Machine-learning estimates, not calculations

ML-HSE06 run on 2H-WSe2 (space group P63/mmc), C on Se's site next to Re on W's site (remark: shallow levels aren't counted) finished: (0/-) defect level above the top of the valence band = 0.78 eV
ML-HSE06 run on rutile germanium dioxide, As-Be pair (As_Ge–Be_Ge) finished: complex binding energy ((As_Ge–Be_Ge)⁰ from As_Ge⁺ + Be_Ge⁻, energy released on pairing) = 0.68 eV
ML-predicted HSE06 run on α-quartz SiO2 (space group P3221), C on O's site next to K on Si's site (remark: shallow levels aren't counted) finished: (2+/+) defect level above the top of the valence band = 1.94 eV
ML-predicted HSE06 run on beta-gallium oxide, Se-Zn pair (Se_O–Zn_Ga) finished: complex binding energy (Fermi level at the host's own trapped hole's level, energy released on pairing) = 2.87 eV
ML-r2SCAN run on GaP (space group F-43m), Te migration by the interstitial mechanism, zinc-blende, charge +2 finished: migration barrier = 1.4 eV
ML-HSE06 run on monoclinic HfO2 (space group P21/c), Lu on Hf's site next to N on O's site finished: complex binding energy ((Lu_Hf–N_O)⁺ from Lu_Hf⁻ + N_O²⁺, energy released on pairing) = 0.68 eV
ML-predicted HSE06 run on h-BN (space group P63/mmc), Y on B's site next to Y on B's site finished: complex binding energy ((Y_B–Y_B)⁻ from Y_B⁻ + Y_B⁰, energy released on pairing) = 0.88 eV
ML-predicted HSE06 run on C-type yttrium oxide, Hf-N pair (Hf_Y–N_i) finished: complex binding energy ((Hf_Y–N_i)⁴⁺ from Hf_Y⁺ + N_i³⁺, energy released on pairing) = -0.3 eV
ML-predicted HSE06 run on alpha-beryllium oxide, B-Cl pair (B_Be–Cl_O) (remark: shallow levels aren't counted) finished: (2+/0) defect level above the top of the valence band = 5.94 eV
surrogate HSE06 run on aluminum nitride, Br-C pair (Br_N–C_Al) finished: complex binding energy ((Br_N–C_Al)⁺ from Br_N²⁺ + C_Al⁻, energy released on pairing) = 3.3 eV
ML-HSE06 run on wurtzite GaN (space group P63mc), Br on N's site next to F on N's site finished: complex binding energy (neutral pair from neutral constituents, energy released on pairing) = 0.9 eV
ML-HSE06 run on zinc selenide, F-vacancy pair (F_Se–V_Zn) (remark: shallow levels aren't counted) finished: (+/0) defect level above the top of the valence band = 0.33 eV
estimated r2SCAN run on InP (space group F-43m), S migration by the interstitial mechanism, zinc-blende, charge +1 finished: migration barrier = 1.14 eV
ML-HSE06 run on m-zirconia, F-Li pair (F_i–Li_i) finished: complex binding energy ((F_i–Li_i)⁰ from F_i⁻ + Li_i⁺, energy released on pairing) = 0.65 eV
ML-predicted r2SCAN run on tungsten, W-vacancy-assisted migration of W-site La finished: migration barrier = 2.26 eV
ML-predicted HSE06 run on cubic scandium oxide (space group Ia-3), Li-Ti pair (Li_Sc–Ti_Sc) (remark: shallow levels aren't counted) finished: (2-/3-) defect level above the top of the valence band = 5.48 eV